Machine-learning estimates, not calculations

Q: What does estimated HSE06 give for the O monovacancy immediately neighbouring one Be atom in an interstitial position in rutile TiO2?
A: The neutral complex dissociation energy is 0.39 eV.

Task: estimate the surrogate HSE06 result for substitutional scandium on the carbon sublattice next to zirconium substituting for carbon in C (Fd-3m).
Answer: association energy for Sc_C(0) + Zr_C(0) → Sc_C–Zr_C(0) 2.29 eV

Task: estimate the ML-predicted HSE06 result for Mn on Cd's site next to Na on Cd's site in zinc-blende CdTe.
Answer: binding energy (positive if they attract) (Mn_Cd(0) + Na_Cd(-1) → Mn_Cd–Na_Cd(-1)) 0.09 eV

Q: What does surrogate HSE06 give for a Cd_C substitution paired with a carbon vacancy in 4H-SiC?
A: The binding energy in the neutral charge state is 4.01 eV.

Q: What does estimated HSE06 give for interstitial fluorine paired with a potassium atom at an interstitial site in α-quartz SiO2 (P3221)?
A: The binding energy for E_F pinned at mid-gap is 1.52 eV.

Q: What does ML-estimated HSE06 give for Sr on the In site beside a Cu_In substitution in bixbyite In2O3 (Ia-3)?
A: The defect-pair binding energy for Cu_In(+1) + Sr_In(0) → Cu_In–Sr_In(+1) is 0.98 eV.

Q: What does ML-predicted HSE06 give for a C atom at an interstitial site next to a Mn_i interstitial in β-Si3N4 (P63/m)?
A: The binding energy (positive if they attract) (C_i(0) + Mn_i(0) → C_i–Mn_i(0)) is 2.45 eV.

Q: What does surrogate HSE06 give for Fe on Zr's site next to Y on Hf's site in HfZrO4 (Pc) (an ordered alloy)?
A: The binding energy (positive if they attract) (Fe_Zr(-3) + Y_Hf(-1) → Fe_Zr–Y_Hf(-4)) is -0.32 eV.

Task: estimate the estimated HSE06 result for a nearest-neighbor pair of a C atom at an interstitial site and F in place of one Ge atom in zinc-blende SiGe (F-43m) (an ordered alloy).
Answer: fixed-charge binding energy for F_Ge(0) + C_i(0) → F_Ge–C_i(0) 3.22 eV

Task: estimate the estimated HSE06 result for In in place of one Sn atom beside B on the Sn site in rutile SnO2 (P42/mnm).
Answer: binding energy with the Fermi level at the conduction band's bottom -0.12 eV

Task: estimate the surrogate HSE06 result for Ga on Y's site next to interstitial Co in bixbyite Y2O3.
Answer: charge-conserving binding energy for Ga_Y(0) + Co_i(+3) → Ga_Y–Co_i(+3) 1.04 eV

Q: What does ML-HSE06 give for silver substituting for zirconium paired with molybdenum replacing a silicon atom in ZrSiO4 (I41/amd)?
A: The binding energy of the complex formed via Ag_Zr(0) + Mo_Si(+2) → Ag_Zr–Mo_Si(+2) is 0.39 eV.

Task: estimate the ML-estimated HSE06 result for the first-neighbour pair formed by a single K interstitial and one Be atom in an interstitial position in wurtzite GaN.
Answer: binding energy (positive if they attract) (between neutral defects) -0.11 eV

Task: estimate the ML-HSE06 result for F at an As site paired with an extra, interstitial Ni atom in B3 AlAs.
Answer: binding energy (attraction positive) for F_As(+2) + Ni_i(0) → F_As–Ni_i(+2) 0.57 eV

Q: What does ML-estimated HSE06 give for carbon at an oxygen site next to interstitial oxygen in β-Ga2O3?
A: The binding energy for E_F pinned at mid-gap is 3.11 eV.

Q: What does ML-predicted HSE06 give for the Se_Si substitutional defect directly beside a single H interstitial in diamond cubic Si (Fd-3m)?
A: The pair binding energy at total charge 0 is 1.42 eV.

Task: estimate the ML-predicted HSE06 result for the Hf_Al-Cr_i complex in wurtzite AlN.
Answer: binding energy, neutral complex from neutral partners 1.29 eV

Q: What does ML-estimated HSE06 give for the first-neighbour pair formed by N at an interstitial site and Mg at a site normally held by La in hexagonal La2O3?
A: The fixed-charge binding energy for Mg_La(-1) + N_i(+5) → Mg_La–N_i(+4) is 2.11 eV.

Q: What does surrogate HSE06 give for a V_O vacancy beside La in place of one Zn atom in wurtzite ZnO (P63mc)?
A: The binding energy (positive if they attract) (La_Zn(+1) + v_O(0) → La_Zn–v_O(+1)) is 0.29 eV.

Task: estimate the ML-predicted HSE06 result for one F atom in an interstitial position immediately neighbouring one Mg atom in place of a host Al atom in sapphire (Al2O3).
Answer: binding energy (positive if they attract) (Mg_Al(+1) + F_i(+1) → Mg_Al–F_i(+2)) 0.54 eV

Task: estimate the ML-HSE06 result for Ag replacing a Ge atom paired with In on the Ge site in diamond-cubic Ge (Fd-3m).
Answer: binding energy evaluated at the conduction band's bottom 0.06 eV

Q: What does surrogate HSE06 give for Mg at a Ge site paired with a Be atom at an interstitial site in rutile GeO2?
A: The energy gain upon Mg_Ge(-2) + Be_i(+2) → Mg_Ge–Be_i(0) is 2.34 eV.

Task: estimate the ML-estimated HSE06 result for the F_Te-Na_Zn pair in ZnTe (F-43m).
Answer: binding energy (positive if they attract) (F_Te(+1) + Na_Zn(-1) → F_Te–Na_Zn(0)) 1.25 eV

Task: estimate the estimated HSE06 result for the Ni-on-Hf substitution paired with N on the O sublattice at nearest-neighbour distance in HfO2 (Pca21).
Answer: pair binding energy (N_O(-1) + Ni_Hf(-3) → N_O–Ni_Hf(-4)) -0.41 eV

Task: estimate the ML-estimated HSE06 result for substitutional Zn on the B site paired with the La-on-B substitution at nearest-neighbour distance in BN (F-43m).
Answer: equilibrium binding energy at the conduction band's bottom -0.06 eV

Q: What does ML-estimated HSE06 give for Mo on Si's site next to P on O's site in HfSiO4 (I41/amd)?
A: The binding energy associated with Mo_Si(+2) + P_O(+5) → Mo_Si–P_O(+7) is -2.05 eV.

Q: What does estimated HSE06 give for a La atom occupying a Be site beside Fe replacing a Be atom in wurtzite BeO?
A: The reaction energy gain for Fe_Be(-1) + La_Be(-1) → Fe_Be–La_Be(-2) is 1.38 eV.

Task: estimate the ML-estimated HSE06 result for a nearest-neighbor pair of a N interstitial and substitutional S on the O sublattice in monoclinic ZrO2.
Answer: pair binding energy at total charge +6 -0.63 eV

Task: estimate the surrogate HSE06 result for Ag on the Ga sublattice paired with Sn on the Ga sublattice at nearest-neighbour distance in zinc-blende GaAs.
Answer: defect-pair binding energy for Ag_Ga(-2) + Sn_Ga(+1) → Ag_Ga–Sn_Ga(-1) 0.55 eV

Task: estimate the ML-HSE06 result for a nearest-neighbor pair of S substituting for O and Li at a Mg site in rock-salt MgO.
Answer: neutral complex dissociation energy 1.33 eV

Q: What does estimated HSE06 give for the Te_O-Fe_i complex in α-SnO (P4/nmm)?
A: The neutral binding energy is 0.16 eV.